Surrogate-model predictions

estimated r²SCAN+rVV10 predicts that Fd-3m LuIr2(110) on Im-3m Fe(111) has an interfacial work of separation of 4.24 J m-2.
estimated r²SCAN+rVV10 gives a RuO2(110)/TlSbTe2(0001) junction (remark: this method failed a lab check: work of separation) an interfacial work of separation of 0.58 J m-2.
estimated r²SCAN+rVV10 gives Fm-3m La(100) on Pnma Ba3GeO(010) (remark: this method failed a lab check: work of separation) an interfacial work of separation of 1.11 J m-2.
estimated r²SCAN+rVV10 gives P42/mnm TaO2(100) on I4/mcm Ba3SiO5(110) (remark: this method failed a lab check: work of separation) an interfacial work of separation of 1.92 J m-2.
estimated r²SCAN+rVV10 predicts that P63/mmc Hf(10-10) on P2/c ScNbO4(010) (remark: this method failed a lab check: work of separation) has an interfacial work of separation of 2.38 J m-2.
estimated r²SCAN+rVV10 gives Ca(111) on a Zr-terminated SrZrO3(101) substrate (remark: this method failed a lab check: a work of adhesion's change between two substrates) an interfacial work of separation of 1.2 J m-2.
estimated r²SCAN+rVV10 predicts that a Tc(0001)/ZnCN2(110) junction (remark: this method failed a lab check: work of separation) has an interfacial work of separation of 1.27 J m-2.
estimated r²SCAN+rVV10 gives Rh(001) on a Co-terminated CoSi(111) substrate (remark: this method has passed no lab check, and failed one on pairs that react) an interfacial work of separation of 4.6 J m-2.
estimated r²SCAN+rVV10 predicts that Mg(0001) on a MgF2(100) substrate (remark: this method failed a lab check: a work of adhesion's change between two substrates) has an interfacial work of separation of 0.3 J m-2.
estimated r²SCAN+rVV10 gives Fe(110) on W2C(101) (ζ-Fe2N structure) (remark: this method has passed no lab check, and failed one on pairs that react) an interfacial work of separation of 4.69 J m-2.
estimated r²SCAN+rVV10 predicts that a MnGa(001)/V2B3(010) junction has an interfacial work of separation of 4.48 J m-2.
estimated r²SCAN+rVV10 predicts that a CoPt(100)/Hf2Te(001) junction has an interfacial work of separation of 2.87 J m-2.
estimated r²SCAN+rVV10 predicts that I4/mcm CuAl2(211) on R-3m BaGeF6(01-12) (remark: this method failed a lab check: work of separation) has an interfacial work of separation of 0.79 J m-2.
estimated r²SCAN+rVV10 gives I4/mmm In(110) on Pm-3m NdHg(100) an interfacial work of separation of 2.2 J m-2.
estimated r²SCAN+rVV10 gives a Ni(100)/LaCuO3(01-12) junction an interfacial work of separation of 3.79 J m-2.
estimated r²SCAN+rVV10 predicts that a CaMg2N2(0001)/K2S(111) junction has an interfacial work of separation of 0.3 J m-2.